Rough figures, taken from calculations and perturbed at random

formula & system & theory & remark & result \\
\hline
polar orthorhombic HfO2 & nearest-neighbour pair of substitutional Y on the Hf site and C at a site normally held by O & approximate HSE06 & - & binding energy, neutral complex from neutral partners 2.99 eV \\
4H-SiC & first-neighbour pair formed by S substituting for C and a vacant Si site & approximate HSE06 & S_C–v_Si can rearrange into a lower defect; v_Si can rearrange into a lower defect & E_B (neutral) 6.11 eV \\